Surrogate-model predictions

[estimated HSE06] m-HfO2, Na_i–V_O center: binding energy (positive if they attract) (between neutral defects) = 1.35 eV
[ML-predicted HSE06] alpha-quartz SiO2, Te_O–S_O center (remark: shallow levels aren't counted): transition level above valence band (0/-1) = 7.2 eV
[ML-r2SCAN] C54 TiSi2, fluorine diffusing interstitially: migration barrier = 0.9 eV
[surrogate HSE06] 4H-SiC, Ga_Si–Be_C center (remark: shallow levels aren't counted): transition level above valence band (-2/-3) = 2.77 eV
[ML-HSE06] α-Al2O3, Mg_Al–Lu_Al center: binding energy (positive if they attract) (Lu_Al(0) + Mg_Al(0) → Lu_Al–Mg_Al(0)) = 0.38 eV
[ML-r2SCAN] bixbyite Sc2O3, lutetium diffusing interstitially, +3 charge state: migration barrier = 2.22 eV
[estimated HSE06] ZnGaInO4 (P2/m, monoclinic), Na_i–Zn_Ga center, compositionally ordered alloy (remark: shallow levels aren't counted): transition level above valence band (+1/0) = 0.17 eV
[estimated HSE06] zinc-blende InP (F-43m, cubic), Y_In–Ga_P center (remark: shallow levels aren't counted): transition level below conduction band (-1/-2) = 0.1 eV
[ML-predicted HSE06] rutile TiO2, arsenic diffusing interstitially, -1 charge state: migration barrier = 1.02 eV
[ML-estimated r2SCAN] rhombohedral YOF, calcium diffusing interstitially, +2 charge state: migration barrier = 1.53 eV
[ML-HSE06] ZrHfO4 (Pc, monoclinic), Si_Hf–Re_Zr center, compositionally ordered alloy (remark: shallow levels aren't counted): transition level above valence band (-4/-5) = 5.47 eV
[estimated HSE06] wurtzite GaN (P63mc), Al on Ga's site next to interstitial O: binding energy (positive if they attract) (between neutral defects) = 0.31 eV
[surrogate HSE06] rock-salt MgO, Cd_Mg–B_Mg center: binding energy (positive if they attract) (B_Mg(-1) + Cd_Mg(-1) → B_Mg–Cd_Mg(-2)) = 1.2 eV
[surrogate HSE06] Si2N2O (Cmc21), Mn on Si's site next to a vacancy of Si: binding energy (positive if they attract) (Fermi level at the valence band's top) = 0.22 eV
[surrogate HSE06] CuAu-I ordered GaInAs2 (P-4m2, tetragonal), Te_As–La_Ga center, compositionally ordered alloy: binding energy (positive if they attract) (La_Ga(0) + Te_As(+1) → La_Ga–Te_As(+1)) = 0.03 eV
[surrogate HSE06] Si-I, Si_i–H_i center: binding energy (positive if they attract) (Fermi level at mid-gap) = 2.35 eV
[ML-predicted HSE06] rhombohedral AlLaO3, Fe_Al–F_O center (remark: shallow levels aren't counted): transition level above valence band (+2/+1) = 0.66 eV
[ML-predicted r2SCAN] fcc Au, vacancy-assisted diffusion of substitutional carbon on gold sites: migration barrier = 0.4 eV
[estimated HSE06] cubic Y2O3, Sn_Y–Ca_Y center (remark: shallow levels aren't counted): transition level above valence band (0/-2) = 4.2 eV
[estimated HSE06] rutile SnO2 (P42/mnm), Hf on Sn's site next to Sb on Sn's site: binding energy (positive if they attract) (Fermi level at mid-gap) = 0.07 eV
[ML-estimated HSE06] 2H-WSe2 (P63/mmc), Fe on W's site next to O on Se's site: binding energy (positive if they attract) (Fe_W(-2) + O_Se(0) → Fe_W–O_Se(-2)) = 0.12 eV
[ML-HSE06] 2H-WS2 (P63/mmc), Fe on W's site next to Mg on W's site: binding energy (positive if they attract) (Fe_W(0) + Mg_W(0) → Fe_W–Mg_W(0)) = 0.56 eV
[ML-r2SCAN] zinc-blende CdTe, cobalt diffusing interstitially, +2 charge state: migration barrier = 0.46 eV
[ML-predicted HSE06] h-BN (P63/mmc), As on B's site next to I on N's site: binding energy (positive if they attract) (between neutral defects) = 2.14 eV
[ML-predicted HSE06] cuprite Cu2O, Zr_Cu–Zr_Cu center: binding energy (positive if they attract) (Zr_Cu(0) + Zr_Cu(+1) → Zr_Cu–Zr_Cu(+1)) = 0.5 eV
[surrogate HSE06] zinc-blende GaSb, Sr_Ga–As_Sb center: binding energy (positive if they attract) (As_Sb(0) + Sr_Ga(-1) → As_Sb–Sr_Ga(-1)) = 0.39 eV
[ML-HSE06] tetragonal TiSrO3, Co_i–Lu_Sr center: binding energy (positive if they attract) (Lu_Sr(+1) + Co_i(+2) → Lu_Sr–Co_i(+3)) = 0.02 eV
[surrogate HSE06] alpha-SnO (P4/nmm), As on Sn's site next to interstitial H (remark: shallow levels aren't counted): transition level above valence band (+2/0) = 0.07 eV
[ML-predicted r2SCAN] diamond-cubic Ge, hafnium diffusing interstitially, +1 charge state: migration barrier = 1.81 eV
[surrogate HSE06] wurtzite BeO, V_Be–Y_Be center (remark: shallow levels aren't counted): transition level above valence band (0/-1) = 2.11 eV
[ML-estimated HSE06] beta-Ga2O3 (C2/m, monoclinic), K_Ga–Br_O center: binding energy (positive if they attract) (Br_O(+1) + K_Ga(-1) → Br_O–K_Ga(0)) = 1.01 eV
[ML-estimated HSE06] zinc-blende GaAs (F-43m), Hf on Ga's site next to S on As's site (remark: shallow levels aren't counted): transition level above valence band (+2/0) = 1.04 eV